{"formula": "double perovskite YNaCs2Cl6", "xc": "ML-r²SCAN+rVV10", "elastic constant (C44) [GPa]": 11.9}